crystal, space group, functional, refractive index at a wavelength of 589 nm
sodium strontium calcium antimonide (Na2SrCaSb2), "P-3m1, No. 164", ML-r2SCAN+rVV10 shifted to the HSE06 gap, 3.8
C20H32Ag2N6O6Se2, "P-1, No. 2", ML-r2SCAN+rVV10 shifted to the HSE06 gap, 1.8
Ba2In3Ag3PdO9, "P-1, No. 2", ML-r2SCAN+rVV10 shifted to the HSE06 gap, 2.3
Cs3Rb3Zn6GaS8, "P2_1/m, No. 11", ML-r2SCAN+rVV10 shifted to the HSE06 gap, 2.3
Fr12LiAuI8Br10, "C2/m, No. 12", ML-r2SCAN+rVV10 shifted to the HSE06 gap, 1.9
cesium iron rhodium selenide (Cs2FeRhSe4), "Immm, No. 71", ML-r2SCAN+rVV10 shifted to the HSE06 gap, 3.2
magnesium copper scandium oxide (Mg2CuScO4), "P2/m, No. 10", ML-r2SCAN shifted to the HSE06 gap, 2.0
Lu2OSe2, "Cmc2_1, No. 36", ML-r2SCAN shifted to the HSE06 gap, 2.6
Ba3Ca2Lu2Mn2O12, "P-3m1, No. 164", ML-r2SCAN shifted to the HSE06 gap, 2.2
LiCsTcF6, P-31c, ML-r2SCAN shifted to the HSE06 gap, 1.5
Hg2IrCuBr4, Pmn21, ML-r2SCAN+rVV10 shifted to the HSE06 gap, 2.9
NaCdB3O6, C2/c, ML-r2SCAN shifted to the HSE06 gap, 1.6
Ca5Y7Al16Cr2Th2O48, P1, ML-r2SCAN+U shifted to the HSE06 gap, 2.1
barium sodium selenide (BaNa2Se2), "I4/mmm, No. 139", ML-r2SCAN shifted to the HSE06 gap, 2.3
strontium indium phosphide (Sr3In2P4), "C2/c, No. 15", ML-r2SCAN shifted to the HSE06 gap, 3.4
MoPbCl2F4, P-1, ML-r2SCAN+U shifted to the HSE06 gap, 2.0